Estimated by a model fitted to DFT

zinc blende SiC, Ga_C–Y_C complex; estimated HSE; binding energy (positive if they attract) (Fermi level at the conduction band's bottom): 0.02 eV
monoclinic HfO2, Re_Hf–Se_O complex; surrogate HSE (remark: shallow levels aren't counted); transition level below conduction band (+2/+1): 3.19 eV
corundum (Al2O3), S_O–S_O complex; surrogate HSE (remark: shallow levels aren't counted); transition level below conduction band (+2/0): 5.76 eV